# Estimates from a network trained on simulations for real and hypothetical materials

| Formula | Symmetry | Theory | Conduction-band effective mass [m_0] |
|---|---|---|---|
| cubic potassium fluoride | Fm-3m | ML-r²SCAN+rVV10 | 0.5 |
| orthorhombic Na2(SH)(SeH) | Pmc21 | ML-DFT (r2SCAN) | 0.4 |
| rhombohedral RaGeF6 | R-3 | ML-DFT (r2SCAN) | 0.6 |
| monoclinic CsNaSnSe3 (cesium sodium tin selenide) | Pc | ML-r²SCAN+rVV10 | 0.5 |
| orthorhombic ScGa6FeO12 (scandium gallium iron oxide) | Pnnm | ML-DFT (r2SCAN) | 19 |
| orthorhombic CsCdAuS2 (cesium cadmium gold sulfide) | Cmme | ML-r²SCAN+rVV10 | 0.4 |
| orthorhombic Ac3La3As2S12 | Pnnm | ML-DFT (r2SCAN) | 0.8 |
| triclinic RuP3 (ruthenium phosphide) | P-1 | ML-DFT (r2SCAN) | 0.7 |
| hexagonal Na3Ca4(ReO4)3(TeO3) | P63 | ML-DFT (r2SCAN) | 11 |
| trigonal (NH4)2GeF6 | P-3m1 | ML-r²SCAN+rVV10 | 0.6 |
| monoclinic ordered NaGaTe1.5S0.5 | C2 | ML-r²SCAN+rVV10 | 0.3 |
| monoclinic HgGeF6 | C2/m | ML-r²SCAN+rVV10 | 0.5 |
| tetragonal KIBr4 | I4/mcm | ML-r²SCAN+rVV10 | 0.9 |
| Ni3(CO3)2(OH)2 | P3 | ML-DFT (r2SCAN) | 17 |
| NaLiTa2Al4O12 | C2 | ML-DFT (r2SCAN) | 2.4 |
| monoclinic TiGeAsPtO8 | C2/c | ML-DFT (r2SCAN) | 1.9 |
| Ba2AuO2I | R-3m | ML-r²SCAN+rVV10 | 0.9 |
| monoclinic CuC2N2H10Cl4 | P21/c | ML-r²SCAN+rVV10 | 9 |
| monoclinic MnF2Cl2 | C2/m | ML-r²SCAN+U+rVV10 | 2.2 |
| triclinic C10H10N2O3 | P-1 | ML-r²SCAN+rVV10 | 6 |
| tetragonal Ca4Nb2O9 (calcium niobium oxide) | P4/m | ML-DFT (r2SCAN) | 1.7 |
| tetragonal zinc gallium selenide | I-4 | ML-r²SCAN+rVV10 | 0.18 |
| monoclinic C16H12FeN8 | C2/c | ML-r²SCAN+rVV10 | 7 |
| monoclinic Sr4CaTi2Ni4O12 | Pc | ML-r²SCAN+U | 1.5 |